- Ni7Pt4Se in Immm, (001) surface: an ML model of the study of adsorption in HSE06+D4 (starting from r2SCAN+rVV10's structures) ΔE<sub>ads</sub>(CO) at the HSE06-D4 level -0.42 eV
- hexagonal Ni<sub>3</sub>In<sub>2</sub>Sn (0001) in No. 187: ML-RPBE N adsorption energy (RPBE) 0.21 eV
- rhombohedral Pd<sub>3</sub>S<sub>8</sub> (10-11) in No. 148: ML-r²SCAN E<sub>ad</sub> of H using r²SCAN -0.33 eV
- AgMn in R-3m, (0001) surface: ML-RPBE H adsorption energy (RPBE) 0.32 eV
- Mg15Fe3Co9Si4 in I-43d, (111) surface: ML-RPBE O adsorption energy (RPBE) -1.65 eV
- trigonal Nb<sub>6</sub>Ge<sub>2</sub>CO<sub>6</sub> (0001) in No. 164: ML-RPBE CO adsorption energy (RPBE) -0.18 eV
- AlSn in P63/mmc, (10-10) surface: ML-RPBE N adsorption energy (RPBE) -0.23 eV
- tetragonal FeGeSb (001) in No. 129: an ML model of the study of adsorption in HSE06+D4 (starting from r2SCAN's structures) HSE06+D4 adsorption energy of sulfur -0.25 eV
- cubic yttrium sesquioxide (111) in No. 206: an ML model of the study of adsorption in HSE06+D4 (starting from r2SCAN's structures) HSE06+D4 adsorption energy of hydrogen 0.48 eV
- hexagonal La<sub>3</sub>MgAlSe<sub>7</sub> (11-20) in No. 173: an ML model of the study of adsorption in HSE06+D4 (starting from r2SCAN's structures) ΔE<sub>ads</sub>(CO) at the HSE06-D4 level -0.51 eV
- Sc4Pt2W7N3 in P63/mmc, (10-11) surface: an ML model of the study of adsorption in HSE06 (starting from r2SCAN's structures) HSE06-calculated hydrogen adsorption energy ΔE_H -1.20 eV
- orthorhombic GeRu<sub>2</sub>O<sub>6</sub> (110) in No. 60: ML-r²SCAN adsorption energy of NH<sub>3</sub> calculated with the r²SCAN functional -1.76 eV
- trigonal TiIr<sub>3</sub>Mg<sub>2</sub> (11-20) in No. 164: an ML model of the study of adsorption in HSE06 (starting from r2SCAN's structures) H<sub>2</sub>O adsorption energy (HSE06) -0.86 eV
- Pd3Pt3Au2 in C2/m, (001) surface: ML-r²SCAN adsorption energy of OH calculated with the r²SCAN functional 0.93 eV
- BaPdSi in P213, (201) surface: ML-RPBE H adsorption energy (RPBE) -0.38 eV
- tetragonal MgY<sub>2</sub>Ge<sub>2</sub> (001) in No. 139: ML-r²SCAN adsorption energy of OH calculated with the r²SCAN functional -1.77 eV
- rhombohedral Y<sub>8</sub>GaTe<sub>4</sub>S<sub>3</sub> (0001) in No. 166: ML-RPBE N adsorption energy (RPBE) -1.52 eV
- orthorhombic ScGa<sub>6</sub>Al<sub>6</sub> (013) in No. 71: ML-RPBE H adsorption energy (RPBE) 0.06 eV
- Mo15S19 in P63/m, (21-30) surface: ML-r²SCAN E<sub>ad</sub> of S using r²SCAN -0.18 eV
- monoclinic Sc<sub>3</sub>Pd<sub>2</sub>Al<sub>4</sub> (100) in No. 12: ML-BEEF-vdW, on RPBE's structures E<sub>ads</sub>(H) from BEEF-vdW -0.59 eV
- monoclinic cadmium aluminum sulfide (10-1) in No. 7: an ML model of the study of adsorption in HSE06+D4 (starting from r2SCAN+rVV10's structures) ΔE<sub>ads</sub>(CO) at the HSE06-D4 level -0.61 eV
- trigonal Zn<sub>4</sub>In<sub>2</sub>Fe<sub>12</sub>TcAs<sub>2</sub> (01-14) in No. 164: ML-RPBE C adsorption energy (RPBE) 1.79 eV
- trigonal Ti<sub>3</sub>Co<sub>2</sub>Ni (10-12) in No. 164: ML-RPBE C adsorption energy (RPBE) 0.88 eV
- AgPSe in Pnma, (100) surface: an ML model of the study of adsorption in HSE06+D4 (starting from r2SCAN's structures) HSE06+D4 adsorption energy of hydrogen 0.66 eV